Estimated by a model fitted to DFT

| crystal | space group | system | functional | result |
|---|---|---|---|---|
| monoclinic ZrO2 | - | Sn substituting for Zr paired with a Cu atom at an interstitial site | estimated HSE06 | binding energy (positive if they attract) (Fermi level at mid-gap) 0.19 eV |
| monoclinic HfO2 | - | niobium on the hafnium site next to a beryllium interstitial | ML-estimated HSE06 | binding energy (positive if they attract) (Nb_Hf(-1) + Be_i(0) → Nb_Hf–Be_i(-1)) 0.35 eV |
| tetragonal SrTiO3 | - | Br_O-Re_Ti pair | estimated HSE06 | energy released by the reaction Br_O(+1) + Re_Ti(+2) → Br_O–Re_Ti(+3) -0.16 eV |
| 4H-SiC | - | complex of a Mg_C substitution and strontium at a silicon site | ML-predicted HSE06 | fixed-charge binding energy (q = -2) 1.79 eV |
| zinc-blende InP | F-43m | complex of C in place of one P atom and substitutional Sb on the In sublattice | ML-estimated HSE06 | complex binding energy, C_P(-1) + Sb_In(+2) → C_P–Sb_In(+1) 0.88 eV |
| β-Si3N4 | - | substitutional Ga on the Si site adjacent to O on the N sublattice | surrogate HSE06 | binding energy when E_F lies at mid-gap 1.26 eV |
| wurtzite ZnO | - | Ni occupying one Zn site in the first coordination shell of a single Ga atom replacing Zn | surrogate HSE06 | binding energy for Ga_Zn(+1) + Ni_Zn(0) → Ga_Zn–Ni_Zn(+1) -0.06 eV |
| BN | F-43m | cobalt atom at an interstitial site beside tantalum replacing a boron atom | estimated HSE06 | charge-neutral pair binding energy 1.99 eV |
| hexagonal GaN | - | La at a Ga site beside an In atom occupying a Ga site | ML-predicted HSE06 | binding energy with pair and constituents neutral -0.04 eV |
| zinc-blende GaAs | F-43m | interstitial As next to interstitial Co | ML-estimated HSE06 | charge-conserving binding energy for As_i(+1) + Co_i(+1) → As_i–Co_i(+2) 0.01 eV |
| α-quartz SiO2 | - | Li-on-Si substitution as a nearest neighbour of substitutional N on the O site | ML-estimated HSE06 | binding energy for all-neutral constituents 3.64 eV |
| beta-Ga2O3 | C2/m | Li on Ga's site next to interstitial Ni | ML-estimated HSE06 | pair binding energy at total charge -1 1.72 eV |
| bixbyite In2O3 | Ia-3 | Mo on In's site next to Y on In's site | surrogate HSE06 | complex binding energy for total charge +1 0.05 eV |
| Si-I | - | nearest-neighbor pair of a manganese interstitial and a C_Si substitution | ML-HSE06 | pair binding energy (C_Si(0) + Mn_i(+2) → C_Si–Mn_i(+2)) -0.09 eV |
| alpha-Al2O3 | R-3c | first-neighbour pair formed by a single Hf atom replacing Al and Be substituting for Al | ML-HSE06 | binding energy (Fermi level at mid-gap) 0.83 eV |
| SiGe, ordered as zinc blende (the real alloy is random) | - | vacancy on the Si site beside Zn replacing a Si atom | ML-estimated HSE06 | fixed-charge binding energy (q = -1) 0.62 eV |
| diamond | - | interstitial Li next to one Cl atom in an interstitial position | estimated HSE06 | neutral-state association energy 3.04 eV |
| tetragonal GeO2 | - | I in place of one O atom paired with Sn in place of one Ge atom | ML-HSE06 | binding energy (attraction positive) for I_O(+3) + Sn_Ge(0) → I_O–Sn_Ge(+3) -0.09 eV |
| cubic AlAs | - | Cl_As-Na_i pair | ML-estimated HSE06 | binding energy (attraction positive) for Cl_As(0) + Na_i(+1) → Cl_As–Na_i(+1) 0.34 eV |
| zinc-blende ZnTe | - | Cl at an interstitial site as a nearest neighbour of the F interstitial | ML-HSE06 | energy released by the reaction Cl_i(-1) + F_i(-1) → Cl_i–F_i(-2) -0.07 eV |
| bixbyite Y2O3 | - | nearest-neighbor pair of substitutional W on the Y sublattice and substitutional Cl on the O sublattice | surrogate HSE06 | binding energy (positive if they attract) (Cl_O(+1) + W_Y(+2) → Cl_O–W_Y(+3)) -0.05 eV |
| cubic BAs | - | Sc on the B sublattice as a nearest neighbour of Al on the B sublattice | ML-estimated HSE06 | charge-conserving binding energy for Al_B(0) + Sc_B(0) → Al_B–Sc_B(0) -0.08 eV |
| litharge-type SnO | - | Ag on Sn's site next to Zr on Sn's site | ML-HSE06 | binding energy (positive if they attract) (Ag_Sn(-1) + Zr_Sn(0) → Ag_Sn–Zr_Sn(-1)) 0.05 eV |
| w-AlN | - | O_N-P_N pair | ML-predicted HSE06 | binding energy associated with O_N(+1) + P_N(+1) → O_N–P_N(+2) -0.37 eV |
| hexagonal La2O3 | - | Si_La substitutional defect immediately neighbouring substitutional Sc on the La site | surrogate HSE06 | binding energy (positive if they attract) (Sc_La(+1) + Si_La(+1) → Sc_La–Si_La(+2)) 0.36 eV |
| zinc-blende CdTe | F-43m | Sn at a Cd site beside Ag substituting for Cd | estimated HSE06 | binding energy (Fermi level at the valence band's top) 0.45 eV |
| zircon-type HfSiO4 | - | Al on the Si sublattice immediately neighbouring a single B atom replacing Si | ML-estimated HSE06 | binding energy of the -1 complex 0.32 eV |
| bulk 2H-WSe2 | - | Zr substituting for W beside a P_Se substitution | ML-predicted HSE06 | binding energy in the neutral charge state 0.28 eV |
| tetragonal rutile SnO2 | - | nearest-neighbor pair of a Sc atom occupying a Sn site and Cd at a Sn site | ML-predicted HSE06 | binding energy (attraction positive) for Cd_Sn(0) + Sc_Sn(-1) → Cd_Sn–Sc_Sn(-1) 0.78 eV |
| CuAu-type InGaAs2 | - | silicon replacing an indium atom paired with zinc at a gallium site, an ordered alloy | estimated HSE06 | energy lowering upon pairing, Si_In(+1) + Zn_Ga(-1) → Si_In–Zn_Ga(0) 0.32 eV |
| orthorhombic Si2N2O | - | In_Si-Mo_Si pair | ML-HSE06 | complex binding energy for total charge -2 -0.48 eV |
| zinc-blende GaSb | - | V_Ga-C_i complex | ML-HSE06 | binding energy (positive if they attract) (between neutral defects) 2 eV |